# Properties predicted by machine learning for real and hypothetical materials

Within ML-rev-vdW-DF2, LaNbPt$_2$Sn$_2$ (No. 31) is found to have an energy of formation of -0.79 eV per atom.
ZnAlAsTe (No. 160) was studied in ML-r²SCAN, where its energy of formation equals -0.55 eV per atom.
Zn$_2$Ti$_3$O$_8$ (No. 12) was studied in ML-r2SCANh, where its energy of formation equals -2.81 eV per atom.
Zr3Ti2Mn3 (P63/mcm) was studied in ML-r²SCAN, where its energy of formation equals -0.05 eV per atom.
Cu$_2$MnO$_4$ (No. 141) was studied in ML-r2SCAN+U, where its energy of formation equals -1.14 eV per atom.
Within ML-r²SCAN, SrGe$_2$O$_5$ (No. 160) is found to have an energy of formation of -2.20 eV per atom.
Within ML-r2SCAN+rVV10, PbBi$_2$Po$_2$S$_2$ (No. 166) is found to have an energy of formation of -0.38 eV per atom.
Within ML-r²SCAN, Zr$_3$Ge$_4$ThTe (No. 38) is found to have an energy of formation of -0.87 eV per atom.